Estimates for ideal, clean interfaces

film of cubic MgS(100) on tetragonal BaHfN$_2$(001) / ML-estimated r2SCAN+rVV10 / work of separation: 0.6 J/m²